Estimates, from a fitted model

# ML-estimated volume per atom [Å³/atom]; ML-estimated shear modulus [GPa]; ML-estimated bulk modulus [gigapascals]; ML-estimated formation enthalpy [eV atom⁻¹]; ML-estimated Debye temperature [K]
Eu5Re2O12 is 13.46, 65, 155, -2.91, 369
K2MnBr6 is 30.4, 7.0, 15.6, -1.38, 144
VDyTe2O8 is 13.77, 41.7, 67, -2.13, 339
Na16Er5As12Rh3 is 22.7, 23.7, 41.1, -0.76, 249
Au4Co4KCa is 18.28, 32.0, 82, -0.14, 206
InBa4SbO8 is 16.49, 46.4, 103, -2.63, 331
Ag1.7Li0.3INO3 is 16.79, 9.6, 30.8, -0.30, 159
BaI1.92Br0.08O5N4H6 is 14.28, 7.4, 16.3, -0.62, 192
SiSnPCl3O3 is 22.0, 9.6, 14.1, -1.79, 208
RbAs3Se2O12 is 14.61, 24.7, 39.5, -1.32, 312
F6Mn0.9Ni0.1Zr is 16.35, 21.3, 16.9, -3.54, 310
CoMn is 11.82, 91, 168, -0.15, 466
CoH5C6OCl is 11.92, 6.9, 13.2, -0.15, 265
Tl4MnLi2Ge2S8 is 23.7, 12.7, 30.3, -0.71, 184
MnSr2Te3 is 33.3, 20.7, 36.3, -1.47, 197
MgCs2As4S8 is 27.3, 11.0, 18.7, -0.70, 190